rhombohedral Sr6CaZr(BO3)6 (R-3) | ML-r2SCAN+rVV10 | effective mass of a hole (m*h) 10.2 m_e
rhombohedral CdAlAsSe (R3m), Fe(Cd) defect, growth conditions most conducive to defect formation | ML-r2SCAN+rVV10 with HSE06 band edges (remark: further charges may be stable) | defect formation enthalpy with the Fermi energy at midgap 0.72 eV
Pt3Ga contact to ZnO (000-1) | ML-r2SCAN | interfacial energy γ 1.14 J m-2
monoclinic Ca8Er2N3O3 (C2) | ML-r2SCAN | bulk resistivity at room temperature 18.4 micro-ohm cm
SrYGa4 (I-4m2) | ML-r2SCAN | plasma frequency 3.84 eV
PbHf0.75Ti0.25O3/NaTa0.25Sb0.75O3 heterojunction on KTaO3(001) | an ML model of a dielectric-dependent hybrid with spin–orbit coupling (remark: this method failed a lab check) | VBO (PbHf0.75Ti0.25O3 relative to NaTa0.25Sb0.75O3) 1.44 eV
AgCuYGaTe4 (P21) | ML-r2SCAN | optical dielectric constant calculated with r2SCAN 10.6
amorphous Ga12Te81S7 (at.%) | ML-r2SCAN with HSE06's shift (remark: a learned potential made the glass; this method failed a lab check) | predicted band gap energy by the Tauc method 0.58 eV
rhombohedral potassium platinum tin sulfide K2Pt3SnS6 (R-3m) | ML-r2SCAN+rVV10 | shear modulus G 17.2 GPa
F-43m ZnSe(110) on Pnnm RuP2(010), fit 2 | ML-r2SCAN+rVV10 with HSE06 band edges | VBO (ZnSe relative to RuP2) -0.26 eV
orthorhombic intermetallic Er2NiCu (Amm2) | ML-r2SCAN (remark: 4f levels left out) | predicted energy gap 0.00 eV
hexagonal intermetallic TaAl2 (P6_222), neutral V(Ta) defect, tantalum chemical potential at its upper limit | ML-r2SCAN | formation energy 2.30 eV
monoclinic ScAl2InW2O12 (P2_1) | ML-r2SCAN | electronic part of the relative permittivity (εel) 4.67
KCaNbO4 (P212121) | ML-r2SCAN (remark: without LO-TO splitting) | ω_max(Γ) 866 cm^-1
β-(Al0.75In0.25)2O3/β-Sc2O3 heterojunction on β-Al0.25Ga1.75O3(001) | an ML model of a dielectric-dependent hybrid with spin–orbit coupling (remark: this method failed a lab check) | VBO (β-Al1.5In0.5O3 relative to β-Sc2O3) -0.29 eV
NbB4 (P4/mbm) | ML-r2SCAN, quasi-harmonic to first order | r²SCAN orientation-averaged coefficient of linear thermal expansion at 300 K 5.0 ppm/°C